Surrogate-model predictions

Crystal & Space group & System & Theory & Migration barrier [eV] \\
\hline
HfO2 (hafnium oxide) & Pca2_1, orthorhombic & gold hopping between interstitial positions, polar orthorhombic, doubly positive & surrogate r²SCAN & 1.78 \\
GaAs (gallium arsenide) & F-43m, cubic & vacancy-mediated tungsten diffusion on the gallium sublattice, zinc-blende, doubly negative & ML-estimated r²SCAN & 2.18 \\
C (carbon) & Fd-3m, cubic & vacancy-mediated oxygen diffusion on the carbon sublattice, diamond-cubic, singly positive & surrogate r²SCAN & 6.32 \\
InP & F-43m & Re migration by the interstitial mechanism, zinc-blende, charge +1 & ML-HSE & 1.09 \\
Ta (tantalum) & Im-3m, cubic & vacancy-mediated nitrogen diffusion on the tantalum sublattice, bcc & ML-predicted r²SCAN & 1.3 \\
Sc2O3 & Ia-3 & Re migration by the vacancy mechanism, bixbyite, on Sc's site, paired with a vacancy of Sc, charge +1 & surrogate r²SCAN & 3.31 \\
Cu2O & Pn-3m & Hf migration by the interstitial mechanism, cuprite, charge +4 & ML-estimated r²SCAN & 1.01 \\
ZnS (zinc sulfide) & F-43m, cubic & beryllium hopping between interstitial positions, zinc-blende, doubly positive & ML-r²SCAN & 0.8 \\
Al2O3 (alumina) & C2/m, monoclinic & silver hopping between interstitial positions, θ-phase, doubly positive & estimated r²SCAN & 0.53 \\
Si3N4 & P63/m & Mn migration by the interstitial mechanism, β-phase, charge +1 & ML-r²SCAN & 0.17 \\
CdTe (cadmium telluride) & F-43m, cubic & vacancy-mediated carbon diffusion on the cadmium sublattice, zinc-blende, doubly negative & ML-HSE & 2 \\
GaSb & F-43m & C migration by the interstitial mechanism, zinc-blende, charge -2 & ML-estimated r²SCAN & 0.79 \\